crystal & theory & remark & mean bond length [Å] \\
\hline
amorphous Si59Al41 oxynitride with 50% N & ML-r2SCAN+rVV10 & a learned potential made the glass & 1.761 \\
Ga₀.₅₄Sn₀.₃₃In₀.₁₃Ox glass & ML-r2SCAN+rVV10 & a learned potential made the glass & 1.997 \\
B₀.₆₇Ta₀.₁₈Zr₀.₁₁La₀.₀₄O₁.₇₃ glass & ML-r2SCAN+rVV10 & a learned potential made the glass & 1.736 \\
amorphous Si53S35Te12 & ML-r2SCAN+rVV10 & a learned potential made the glass & 2.301 \\
aluminum barium hafnium silicon oxynitride glass (Ba/(Al+Ba+Hf+Si) = 0.29, Hf/(Al+Ba+Hf+Si) = 0.17, Si/(Al+Ba+Hf+Si) = 0.09, N/(N+O) = 0.48) & ML-r2SCAN+rVV10 & a learned potential made the glass & 2.269 \\
aluminum calcium silicon oxynitride glass (Ca/(Al+Ca+Si) = 0.18, Si/(Al+Ca+Si) = 0.15, N/(N+O) = 0.24) & ML-r2SCAN+rVV10 & a learned potential made the glass & 1.948 \\
amorphous C38Ti37Ge25 oxide & ML-r2SCAN+rVV10 & a learned potential made the glass & 1.724 \\
Se₀.₅₇Ge₀.₃₄As₀.₀₉ glass & ML-r2SCAN+rVV10 & a learned potential made the glass & 2.410 \\
amorphous Zn42As23In19Ge16 oxide & ML-r2SCAN+rVV10 & a learned potential made the glass & 1.953 \\
Si₀.₇Al₀.₂B₀.₁O₁.₈₅ glass & ML-r2SCAN+rVV10 & a learned potential made the glass & 1.624 \\
Se₀.₅₆Te₀.₂₇As₀.₁₇ glass & ML-r2SCAN+rVV10 & a learned potential made the glass & 2.522 \\
Se₀.₄₂As₀.₂₈Ge₀.₁₉Te₀.₁₁ glass & ML-r2SCAN+rVV10 & a learned potential made the glass & 2.458 \\
amorphous In47Si44Al9 oxide & ML-r2SCAN+rVV10 & a learned potential made the glass & 1.930 \\
aluminum silicon boron oxynitride glass (Si/(Al+Si+B) = 0.32, B/(Al+Si+B) = 0.32, N/(N+O) = 0.51) & ML-r2SCAN+rVV10 & a learned potential made the glass & 1.690 \\
amorphous Si51Al33Zn16 oxide & ML-r2SCAN+rVV10 & a learned potential made the glass & 1.739 \\
Al₀.₈₇H₀.₁₃ glass (2.066 g/cm3) & ML-r2SCAN+rVV10 & a learned potential made the glass & 2.376 \\
Hf₀.₆₆Ti₀.₁₄Zr₀.₁Sc₀.₁O₁.₉₅ glass & ML-r2SCAN+rVV10 & a learned potential made the glass & 2.089 \\
Zn₀.₅₂Si₀.₄₈O₁.₄₈ glass & ML-r2SCAN+rVV10 & a learned potential made the glass & 1.814 \\
Te₀.₆₉Ge₀.₂₈In₀.₀₃ glass & ML-r2SCAN+rVV10 & a learned potential made the glass & 2.710 \\
amorphous Sb24As16In15Se45 & ML-r2SCAN+rVV10 & a learned potential made the glass & 2.674 \\
amorphous Cr45B48Hf7 & ML-DFT (r2SCAN) & a learned potential made the glass & 2.382 \\
Zr₀.₅₅B₀.₃Te₀.₁₅ glass & ML-DFT (r2SCAN) & a learned potential made the glass & 2.837 \\
gallium aluminum oxynitride glass (Al/(Ga+Al) = 0.24, N/(N+O) = 0.09) & ML-r2SCAN+rVV10 & a learned potential made the glass & 1.883 \\
amorphous Ga34Sn27Zn26Ti13 oxide & ML-r2SCAN+rVV10 & a learned potential made the glass & 1.977 \\